Predictions of a model fitted to DFT for materials that may not exist (not simulated directly)

ML-DFT-r2SCAN run on Ba2CaPt4Sn3 (P-4m2) finished: E_form = -0.87 eV per atom
ML-r²SCAN+rVV10 run on InCaSbTe (P6_3mc) finished: E_form = -0.95 eV per atom
ML-DFT-r2SCAN run on Nb3CuSe6 (P6_3/mcm) finished: E_form = -0.89 eV per atom
ML-r²SCAN+rVV10 run on C3H5N5 (P2_1/c) finished: E_form = 0.01 eV per atom
ML-DFT-r2SCAN run on SnRuLa3 (P-1) finished: E_form = -0.56 eV per atom
ML-r²SCAN+U+rVV10 run on W8Ca7InO32 (P-4) finished: E_form = -2.69 eV per atom
ML-DFT-r2SCAN run on Al(SO4)F·Rb2O (P2_1/c) finished: E_form = -2.49 eV per atom
ML-DFT-r2SCAN run on Ir2TaYSb2 (Pmm2) finished: E_form = -0.89 eV per atom